1. Na5Tl2C4Se3 (Cmcm): ML-r2SCAN meta-GGA density 4.32 g/cm^3
2. Ti3CSi (Imma): ML-r2SCAN meta-GGA density 4.41 g/cm^3
3. HfAg4 (Pnma): ML-r2SCAN meta-GGA density 11.4 g/cm^3
4. Sr2In3Bi2 (C2/m): ML-r²SCAN+rVV10 density 6.99 g/cm^3